Machine-learning estimates, not calculations

ML-estimated r²SCAN+rVV10 run on monoclinic HfTe3(001)/cubic ScAl3(100) finished: ideal work of separation (W_sep) = 1 J m⁻²